Approximate values: calculated results with some random noise added.

For a system consisting of a Be–Be defect pair (Be$_\text{Si}$–Be$_\text{Si}$) in 4H-SiC (P6$_3$mc, hexagonal) (remark: Be_Si–Be_Si(-4) may not be converged; Be_Si–Be_Si can rearrange into a lower defect), the approximate HSE06 transition level below conduction band (-3/-4) is about 0.67 eV.
Our approximate HSE06 estimate of the transition level below conduction band (+1/-1) for a Cu interstitial defect (Cu$_\text{i}$) in alpha-quartz SiO$_2$ (P3$_2$21, trigonal) (remark: the host may rearrange around Cu_i(-1)) is about 1.73 eV.
Within the approximate r2SCAN approximation, the binding energy (positive if they attract) (Cl_O(-1) + v_O(-1) → Cl_O–v_O(-2)) for a Cl–vacancy defect pair (Cl$_\text{O}$–V$_\text{O}$) in monoclinic ZrO$_2$ takes the value -0.33 eV.
Next is vacancy-assisted diffusion of substitutional Si on In sites in bixbyite In$_2$O$_3$ (doubly negative), where approximate r2SCAN puts the migration barrier (in all three dimensions) at 2.36 eV.
Q: What is the approximate HSE06 + spin-orbit coupling hole barrier from the first layer into the second for the MgTe$_{0.25}$Se$_{0.75}$/ZnTe heterojunction on a (001) ZnTe substrate? A: about -1.2 eV.
Checked the approximate r2SCAN+rVV10 with HSE06 band edges hole barrier from the lower sheet into the upper for GaSe/CdPSe$_3$ bilayer (remark: this method failed a lab check: barrier for holes) and got -0.15 eV.
Approximate r2SCAN+rVV10 with HSE06 band edges | In2Se3-oct/Cu$_2$WS$_4$ bilayer | electron barrier from the lower sheet into the upper | about -1.45 eV
For the As-for-Si substitution at plane 2, site 3 (4-fold coordinated by Si) in a-Ti$_{0.33}$Si$_{0.67}$-on-Si contact sample 4, approximate r2SCAN (VASP, relaxed) gives the shift of the electron barrier as about -0.60 eV.
For an In–O defect pair (In$_\text{Si}$–O$_\text{i}$) in c-Si, the binding energy (positive if they attract) (between neutral defects) expected from approximate HSE06 is 0.07 eV.
For the transition level above valence band (0/-2) for Na on Cd's site next to Na on Cd's site in zinc-blende CdTe (F-43m) (remark: a lower state of Na_Cd–Na_Cd(0) may be missing), the approximate HSE06 value is about 0.83 eV.
The short answer is that the approximate HSE06 metastable transition level below conduction band (-1/-2) for C on the La site (C$_\text{La}$) in hexagonal La$_2$O$_3$ (P-3m1, trigonal) (remark: C_La can rearrange into a lower defect) is about 0.8 eV.
Evaluating the binding energy (positive if they attract) (between neutral defects) for an Al–Ba defect pair (Al$_\text{Hf}$–Ba$_\text{Hf}$) in m-HfO$_2$ (remark: the host may rearrange around Al_Hf–Ba_Hf(0); the host may rearrange around Ba_Hf(0)) with approximate HSE06 gives 1.76 eV.
Note on Sc replacing Al, Ga or In at the interface of In$_{0.5}$Al$_{0.5}$P grown on (001) In$_{0.5}$Ga$_{0.5}$P (1.55×10¹⁴ per cm²): energy relative to the main interface site (in place of Ga, in the second atomic layer of In0.5Ga0.5P) with approximate r2SCAN is 0.0 eV.
If you need the valence band offset (GaP less Si) for the interface of GaP on Si(001), approximate r2SCAN gives about -0.78 eV.
Here the unrelaxed work of separation for Nb3Ir on amorphous Al2O3 (remark: a learned potential made the glass) is given by approximate r2SCAN as about 3.11 J/m².
The short answer is that the approximate HSE06 segregation energy (from the interior of Si0.5Ge0.5) for the Si$_{0.5}$Ge$_{0.5}$/Si(110) heterostructure with an interfacial Ge or Si atom replaced by Ga (1.19×10¹⁴ per cm²) (remark: the alloy is an ordered stand-in) is 0.03 eV.
The predicted binding energy (positive if they attract) (between neutral defects) for a N–S defect pair (N$_\text{Ge}$–S$_\text{Ge}$) in diamond-cubic Ge, using approximate HSE06, is about 2.25 eV.
According to approximate r2SCAN, the upper bound on the migration barrier (within the (1 0 0) plane) for F hopping between interstitial positions in orthorhombic Si$_2$N$_2$O (singly negative) equals 1.70 eV.
